Within ML-r²SCAN, Sr8Hf2TiSi5O24 (I41/amd) is found to have a modulus of elasticity in shear of 91 GPa.
Co3CrSe4 (P-43m) was studied in ML-r²SCAN, where its modulus of elasticity in shear equals 22.4 GPa.